A fitted model's guesses for known or invented materials (not first-principles results).

| crystal | method | remark | ΦBn [eV] |
|---|---|---|---|
| LaGa2 (0001)/BaAg2Se2 (101) [Pnma] interface | ML-r2SCAN+rVV10 with HSE06 band edges | this method failed a lab check | 0.01 |
| Re (0001)/YNiBi (110) interface | ML-r2SCAN+rVV10 with HSE06 band edges | this method failed a lab check | 0.07 |
| V8N (100)/V2Se9 (110) interface | ML-r2SCAN+rVV10 with HSE06 band edges | this method failed a lab check | 0.72 |
| Pd5B2 (100)/Cu3PSe4 (010) interface | ML-r2SCAN+rVV10 with HSE06 band edges | this method failed a lab check | 0.61 |
| NiSi (001)/YFeO3 (110) interface | ML-r2SCAN+rVV10 with HSE06 band edges | this method failed a lab check | 0.95 |
| Y3Ge4 (001)/PbF4 (001) interface | ML-r2SCAN+rVV10 with HSE06 band edges | this method failed a lab check | -0.14 |
| P42/mnm CrO2(101) on P-3m1 La2O3(0001), fit 2 | ML-r2SCAN+rVV10 with HSE06 band edges | this method failed a lab check | 3.57 |
| Fd-3m LaRh2(111) on I-42d SiO2(100) | ML-r2SCAN+rVV10 with HSE06 band edges | this method failed a lab check | 2.54 |
| Pnma NiSi(001) on Pnma As2S3(100) | ML-r2SCAN+rVV10 with HSE06 band edges | this method failed a lab check | 0.78 |
| BaPd (010)/Ag2SeO4 (011) interface | ML-r2SCAN+rVV10 with HSE06 band edges | this method failed a lab check | -0.10 |
| P63/mmc Nb2GaC(0001) on P-3m1 BaMg2Sb2(0001) | ML-r2SCAN+rVV10 with HSE06 band edges | this method failed a lab check | 0.06 |
| NbP (101)/Li2AgSb (110) interface | ML-r2SCAN+rVV10 with HSE06 band edges | this method failed a lab check | 0.82 |
| Au (100)/Cs2PtCl6 (100) interface, fit 2 | ML-r2SCAN+rVV10 with HSE06 band edges | this method failed a lab check | 1.13 |
| MoSi2 (001)/ZnO (10-10) interface | ML-r2SCAN+rVV10 with HSE06 band edges | this method failed a lab check | -0.14 |
| rock-salt NbN (100)/AlN (11-20) interface, fit 4 | ML-r2SCAN+rVV10 with HSE06 band edges | this method failed a lab check | 2.64 |
| Au (110)/Ga2AsP (100) [zincblende (110)] interface | ML-r2SCAN+rVV10 with HSE06 band edges | this method failed a lab check | 1.16 |
| I4/mcm Ir3Si(101) on P-3m1 La2O2S(0001) | ML-r2SCAN+rVV10 with HSE06 band edges | this method failed a lab check | 1.91 |
| NiSi (001)/4H SiC (10-10) interface | ML-r2SCAN+rVV10 with HSE06 band edges | this method failed a lab check | 1.77 |
| TbAs (100)/ZnCl2 (110) interface | ML-r2SCAN+rVV10 with HSE06 band edges | this method failed a lab check; 4f levels left out | 1.74 |
| PdTe (10-10)/CaO (100) interface | ML-r2SCAN+rVV10 with HSE06 band edges | this method failed a lab check | 4.14 |
| TaO2 (100)/BiAlO3 (11-20) interface | ML-r2SCAN+rVV10 with HSE06 band edges | this method failed a lab check | 0.38 |
| Pa-3 PdSb2(110) on P2/c LuTaO4(11-1) | ML-r2SCAN+rVV10 with HSE06 band edges | this method failed a lab check | 1.80 |
| Fm-3m ScAs(100) on F-43m CdSe(100) | ML-r2SCAN+rVV10 with HSE06 band edges | this method failed a lab check | 0.38 |
| Y5Si3 (0001)/Bi4Ge3O12 (110) interface | ML-r2SCAN+rVV10 with HSE06 band edges | this method failed a lab check | 1.37 |
| P63/mmc Er(10-11) on P212121 Ag2SiO3(010) | ML-r2SCAN+rVV10 with HSE06 band edges | this method failed a lab check; 4f levels left out | 0.19 |
| Na (110)/cubic C (111) interface | ML-r2SCAN+rVV10 with HSE06 band edges | this method failed a lab check | 3.92 |
| Nb (110)/hexagonal MoTe2 (0001) interface | ML-r2SCAN+rVV10 with HSE06 band edges | this method failed a lab check | 0.43 |
| IrO2 (101)/CaMg2N2 (10-11) interface | ML-r2SCAN+rVV10 with HSE06 band edges | this method failed a lab check | 2.38 |
| A15 W (100)/AlF3 (0001) interface | ML-r2SCAN+rVV10 with HSE06 band edges | this method failed a lab check | 3.35 |
| HfH2 (112)/4H SiC (10-10) interface | ML-r2SCAN+rVV10 with HSE06 band edges | this method failed a lab check | 1.61 |
| ScS (100)/Cu2CdGeTe4 (110) interface | ML-r2SCAN+rVV10 with HSE06 band edges | this method failed a lab check | 0.18 |
| Zr (0001)/ZrCoBi (100) interface | ML-r2SCAN+rVV10 with HSE06 band edges | this method failed a lab check | 0.43 |